| compound | symmetry | system | method | remark | result |
|---|---|---|---|---|---|
| orthorhombic Br4 Li2 Mg1 | No. 65 | Cu$_{\mathrm{Mg}}$ | ML-r²SCAN with HSE06 band edges | further charges may be stable | transition level above valence band (0/-1) 2.73 eV |
| trigonal ZrSe$_{2}$(0001)/orthorhombic Ca$_{2}$SnO$_{4}$(010) junction, lattice match 2 | - | - | ML-r²SCAN+rVV10 with HSE06 band edges | - | valence offset (film less substrate) 1.24 eV |
| tetragonal Ag23 Cu1 O32 P8 | No. 82 | - | ML-HSE06 | - | electronic permittivity 3.98 |
| Mg3PaC4 | R-3m | (01-18) surface | ML-r²SCAN | - | surface energy 0.91 J/m2 |
| tetragonal LaOF(001)/monoclinic Te$_{2}$O$_{5}$(001) junction | - | - | ML-r²SCAN+rVV10 with HSE06 band edges | - | valence offset (film less substrate) 0.90 eV |
| tetragonal Co2 Fe1 Mn1 S4 | No. 82 | - | ML-r²SCAN | - | electronic permittivity by r2SCAN 9.0 |
| Ti4NbN5 | I4/m | (101) surface | ML-r²SCAN | - | surface energy 2.21 J/m2 |
| cubic CdS(110)/orthorhombic Zn$_{2}$SnO$_{4}$(001) [spinel (100)] junction | - | - | ML-r²SCAN+rVV10 with HSE06 band edges | - | valence offset (film less substrate) 0.74 eV |
| triclinic Al3 Ca3 N5 | No. 2 | - | ML-r²SCAN+rVV10 | - | bulk modulus 125 GPa |
| InGaAs$_{2}$(110)/HfPd$_{3}$ interface | - | - | ML-r²SCAN | - | interface energy 1.04 J/m² |
| rhombohedral O9 Ra3 Ru2 | No. 167 | pair of Ra_Ru and Ru_Ra antisite defects, charge: 0 | ML-r²SCAN | - | energy to exchange two nearby atoms 5.74 eV |
| monoclinic Mg3 Si4 Sr2 | No. 12 | (100) surface | ML-r²SCAN | - | work function 2.90 eV |
| orthorhombic Cs1 Cu3 Se4 | No. 31 | - | ML-r²SCAN+rVV10 | - | shear modulus 11.4 GPa |
| triclinic O16 Th1 Ti7 | No. 1 | (100) surface | ML-r²SCAN | - | surface energy 1.00 J/m2 |
| interface of In$_{x}$Ga$_{1-x}$P (x = 0.875) with In$_{0.3125}$Al$_{0.625}$Ga$_{0.0625}$As, coherently strained to (001)-oriented GaAs | - | - | ML-HSE06 + SOC | this method failed a lab check | hole barrier from the first layer into the second -0.14 eV |
| monoclinic Al2 Se4 Sn1 Sr1 | No. 10 | - | ML-r²SCAN+rVV10 | - | plasma frequency 1.96 eV |
| a-Si$_{25.1}$Mg$_{12.4}$O$_{62.5}$ | - | - | ML-r²SCAN+rVV10 | a learned potential made the glass | density 2.55 g/cm³ |
| hexagonal Se3 Si2 | No. 194 | (0001) surface | ML-r²SCAN+rVV10 | - | surface energy 0.15 J/m2 |
| tetragonal Ga4 La1 P3 | No. 129 | pair of Ga_La and La_Ga antisite defects, charge: 0 | ML-r²SCAN | - | energy to exchange two nearby atoms 2.46 eV |
| La2HfO4 | I-4m2 | - | ML-r²SCAN | - | plasma frequency 1.95 eV |
| As2Se3 | C2/m | As and Se on each other's sites, charge: 0 | ML-r²SCAN+rVV10 | - | energy to exchange two nearby atoms 1.28 eV |
| tetragonal Mo$_{5}$Si$_{3}$(100)/hexagonal AlB$_{2}$(10$\bar{1}$1) stack | - | - | ML-r²SCAN+rVV10 | this method failed a lab check | work of separation 3.24 J/m² |
| orthorhombic Ta$_{3}$N$_{5}$(110)/tetragonal PtS(112) stack, lattice match 2 | - | - | ML-r²SCAN+rVV10 | this method failed a lab check | work of separation 1.38 J/m² |
| Ba5Te5Se6S9 | Cmc21 | - | ML-r²SCAN+rVV10 | - | mean lattice thermal conductivity with one isotope of each element at 300 K by the Boltzmann equation in r2SCAN 0.54 W/(m K) |
| orthorhombic Al3 Cs1 Li1 Sb1 Te4 | No. 25 | (112) surface | ML-r²SCAN | - | ionization energy 4.92 eV |
| interface of GaSb with CdSe, coherently strained to (001)-oriented InP | - | - | ML-HSE06 + SOC | this method failed a lab check | hole barrier from the first layer into the second 1.55 eV |
| interface of GaAs$_{1-x}$P$_{x}$ (x = 0.75) with In$_{x}$Al$_{1-x}$P (x = 0.625), coherently strained to (001)-oriented Al$_{0.125}$Ga$_{0.875}$P | - | - | ML-HSE06 + SOC | this method failed a lab check | electron barrier from the first layer into the second -0.38 eV |
| tetragonal Ba3 O6 Y2 | No. 139 | Li$_{\mathrm{i}}$ | an ML model of the study of a defect (r²SCAN, against HSE06's band edges, with one trapped carrier's self-interaction removed) | further charges may be stable | defect's formation energy in mid-gap, under the growth that favours it -0.80 eV |
| 3C-SiC(110)/Pd$_{3}$Sn interface | - | - | ML-r²SCAN | - | interface energy 1.72 J/m² |
| orthorhombic Au2 Se4 Sn1 Sr1 | No. 20 | (310) surface | ML-r²SCAN+rVV10 | - | ionization energy 5.71 eV |
| monolayer WSe2 on Pt3Sn(111) | - | - | ML-r²SCAN+rVV10 with HSE06 band edges | this method failed a lab check | electron barrier 0.97 eV |
| Y9ZrCu4PtO19 | Pmn21 | - | ML-HSE06 | - | electronic permittivity 4.44 |